Rough figures, taken from calculations and perturbed at random.

Approximate HSE06 predicts the complex binding energy for n-type limit, EF = Ec (isolated defects minus complex) for a Hf–vacancy defect pair (Hf_Zr–V_Zr) in monoclinic zirconia (remark: Hf_Zr–v_Zr can rearrange into a lower defect; v_Zr can rearrange into a lower defect) to be -0.39 eV.
The approximate HSE06 prediction for the highest saddle-point energy for solute jumps of S migration by the vacancy mechanism in Si2N2O (Cmc21, orthorhombic, on N's site, paired with a vacancy of N, charge +2) (remark: At the highest saddle the closed shell isn't the lowest electronic state) is about 4.16 eV.
Approximate r2SCAN+rVV10 with HSE06 band edges conduction band step from HfS2 to LaOI for LaOI on HfS2: 2.41 eV.
Checked the approximate HSE06 double acceptor level (-1/-2) below Ec for a Be–C defect pair (Be_Ga–C_O) in monoclinic gallium oxide and got 0.22 eV.
